Crystal	Space group	Functional	Predicted E_onset − Eg [eV]
K3Ru2Cl9	P6_3/mmc	ML-r2SCAN+rVV10 shifted to the HSE06 gap	0.091
C17H15NNiO5S	P-1	ML-r2SCAN+rVV10 shifted to the HSE06 gap	0.111
C12H36Cl8N6O2Pd3	P-1	ML-r2SCAN+rVV10 shifted to the HSE06 gap	0.158
HfTiCd2O6	Cmc21	ML-r2SCAN shifted to the HSE06 gap	0.414
LaAuO2	P21	ML-r2SCAN shifted to the HSE06 gap	0.200
Ca2FeBiO5	Ima2	ML-r2SCAN+U shifted to the HSE06 gap	0.202
RbCd2F5	P2_1/c	ML-r2SCAN shifted to the HSE06 gap	0.745
CuMgV2O6	P2/c	ML-r2SCAN+U shifted to the HSE06 gap	0.063
Ra3Bi2O8	P2_1/c	ML-r2SCAN shifted to the HSE06 gap	0.229
GaAsS3	Pnma	ML-r2SCAN+rVV10 shifted to the HSE06 gap	0.308
Li9Hf8Zr4F57	P-1	ML-r2SCAN shifted to the HSE06 gap	0.127
CsRb2IF2	P2_1/m	ML-r2SCAN shifted to the HSE06 gap with spin–orbit coupling	0.131
Rb7Cu3Sb2Se2S8	P6_3mc	ML-r2SCAN+rVV10 shifted to the HSE06 gap	0.067
LiLa3SiS7	P6_3	ML-r2SCAN shifted to the HSE06 gap	0.509
MoNiO2Br	Cmcm	ML-r2SCAN shifted to the HSE06 gap	0.281
protactinium pentabromide	I4/m	ML-r2SCAN+rVV10 shifted to the HSE06 gap	0.192